Estimates, from a fitted model

# ML-estimated elastic constant C11 [GPa]; ML-estimated coefficient of linear thermal expansion [10⁻⁶/K]; ML-estimated formation energy [eV/atom]; ML-estimated volume per atom V₀ [Å³/atom]
Cr$_{2.925}$Ca$_{0.081}$Mg$_{0.0345}$Mn$_{0.0345}$Al$_{1.9}$Si$_3$O$_{12}$ 354 5.3 -2.93 9.6
Y0.5Ti4.5Tl3 172 12 -0.19 19.8
Ru3 Sn1 346 10 0.02 15.1
In1 La2 Mn1 Ni4 123 13 -0.34 18.2
manganese(I) bromide 43.5 26 -0.84 24
Mn$_{0.8}$Al$_{0.89}$B$_{1.2}$ (P6/mmm, hexagonal) 383 11 -0.37 9.7
Cs$_{0.4}$Rb$_{0.6}$ 3.63 62 -0.05 99
KCl$_{0.7}$Br$_{0.3}$ 38.8 38 -2.20 32
Zr$_{0.25}$Sc$_{0.75}$C$_{0.94}$ 326 9 -0.81 12.8
Lu0.0435Nb0.8265B2 577 7.1 -0.72 9.1
Sr6Zr3Mo2N12 187 10 -1.24 15.3
Sr5Sb4Cl3F27 56 21 -2.99 15.9
Mg$_{0.99}$Ni$_{0.01}$O$_2$H$_2$ 160 15 -1.91 8.1
Sn$_{0.06}$Hg$_{0.94}$Cl$_2$ 26.2 34 -0.80 28
Ca1 Ru1 114 14 0.02 22
tellurium(II) bromide 19.6 32 -0.32 34
Li10Ga3AgO10 133 16 -2.09 10.2
Hf0.01Pt0.99 342 9 -0.02 15.1
BaBr0.95Cl0.05F 70 26 -3.48 25
Lu0.98Ga0.02PO4 320 6.2 -3.38 11.5
Mo3Al7 291 10 -0.32 14.9
Os$_{0.82}$Pt$_{0.18}$ (P6$_3$/mmc, hexagonal) 653 5.2 0.02 14.1
Al1 K1 Se2 (I4/mcm, tetragonal) 40.5 26 -1.36 28
Co4 Fe10 Zr1 220 11 -0.10 12.4